NaHf3Te6 (P-3m1) | ML-r²SCAN | mean linear CTE at 300 K: 19 10⁻⁶/K
cubic YEuO₃ (Pm3̄m) | ML-r2SCAN, quasi-harmonic to first order | mean linear thermal expansion coefficient at 300 K from r2SCAN: 8 10⁻⁶/K
tetragonal SnCo₂Ti₂Sb (P4̄m2) | ML-r2SCAN, quasi-harmonic to first order | mean linear thermal expansion coefficient at 300 K from r2SCAN: 9 10⁻⁶/K
Ho2Mo2C3 (C2/m) | ML-r2SCAN, quasi-harmonic to first order | mean linear thermal expansion coefficient at 300 K from r2SCAN: 6 10⁻⁶/K
tetragonal Bi₂YH₂O₄S₂ (I4/mmm) | ML-r2SCAN+rVV10 | mean linear CTE at 300 K: 14 10⁻⁶/K
Sc2Co2Zn (Pmma) | ML-r2SCAN, quasi-harmonic to first order | mean linear thermal expansion coefficient at 300 K from r2SCAN: 12 10⁻⁶/K
hexagonal ScSb₇O₁₉ (P6̄c2) | ML-r²SCAN | mean linear CTE at 300 K: 3 10⁻⁶/K
orthorhombic Ga₄Bi₄Sm₃ (Cccm) | ML-r2SCAN, quasi-harmonic to first order | mean linear thermal expansion coefficient at 300 K from r2SCAN: 16 10⁻⁶/K
trigonal AlGa₃N₄ (P3m1) | ML-r²SCAN | mean linear CTE at 300 K: 3 10⁻⁶/K
orthorhombic Sn₂Al₃Ba₁₀P₁₁ (Cmce) | ML-r²SCAN | mean linear CTE at 300 K: 13 10⁻⁶/K
tetragonal Ba₂Co₃B₂N₃ (I4/mmm) | ML-r²SCAN | mean linear CTE at 300 K: 11 10⁻⁶/K
orthorhombic Sc₂PH₈NF₈ (Cmcm) | ML-r²SCAN | mean linear CTE at 300 K: 19 10⁻⁶/K
tetragonal barium magnesium fluoride (BaMgF₄) (P4/mmm) | ML-r2SCAN, quasi-harmonic to first order | mean linear thermal expansion coefficient at 300 K from r2SCAN: 19 10⁻⁶/K
cubic copper niobium sulfide (Cu₃NbS₄) (P4̄3m) | ML-r²SCAN | mean linear CTE at 300 K: 14 10⁻⁶/K
M'-gadolinium tantalate | ML-r2SCAN, quasi-harmonic to first order | mean linear thermal expansion coefficient at 300 K from r2SCAN: 7 10⁻⁶/K
MgZnHfO4 (Imma) | ML-r2SCAN, quasi-harmonic to first order | mean linear thermal expansion coefficient at 300 K from r2SCAN: 7 10⁻⁶/K
Ba2LuScFe2O8 (P-1) | ML-r2SCAN, quasi-harmonic to first order | mean linear thermal expansion coefficient at 300 K from r2SCAN: 9 10⁻⁶/K
orthorhombic Rh₂Mo (Pnma) | ML-r2SCAN, quasi-harmonic to first order | mean linear thermal expansion coefficient at 300 K from r2SCAN: 7 10⁻⁶/K
MgBe4N4 (R-3m) | ML-r²SCAN | mean linear CTE at 300 K: 7 10⁻⁶/K
trigonal Y₈O (P3̄m1) | ML-r2SCAN, quasi-harmonic to first order | mean linear thermal expansion coefficient at 300 K from r2SCAN: 10 10⁻⁶/K
orthorhombic W₃N (Pmmn) | ML-r2SCAN, quasi-harmonic to first order | mean linear thermal expansion coefficient at 300 K from r2SCAN: 5 10⁻⁶/K
LuB4 (P4/mbm) | ML-r²SCAN | mean linear CTE at 300 K: 6 10⁻⁶/K
Be2Al2O5 (Pna21) | ML-r2SCAN, quasi-harmonic to first order | mean linear thermal expansion coefficient at 300 K from r2SCAN: 5 10⁻⁶/K
Ba6Pd2N (P21/c) | ML-r2SCAN, quasi-harmonic to first order | mean linear thermal expansion coefficient at 300 K from r2SCAN: 17 10⁻⁶/K